| formula | theory | remark | n-type barrier height [eV] |
|---|---|---|---|
| YGe (001)/Sr₂ZnN₂ (001) contact | ML-r²SCAN+rVV10 with HSE06 band edges | this method failed a lab check | 0.26 |